# Values estimated by a neural network for materials that may not exist (not simulated directly)

compound; space group; case; theory; remark; result
non-crystalline Ca-B-Si-Zr (30 at.% B, 12 at.% Si and 8 at.% Zr, balance Ca); -; -; ML-r2SCAN; a learned potential made the glass; density ρ 2.27 g/cm³
CdZnS2; Pna21, no. 33; Sm_Zn center; ML-HSE06; "further charges may be stable; 4f levels left out"; donor level (+1/0) above E_v 2.70 eV